# Estimates from a network trained on simulations for known or invented materials

With ML-r2SCAN, we obtain for HfNb3S6 [C2/m] a modulus of rigidity of 63 GPa.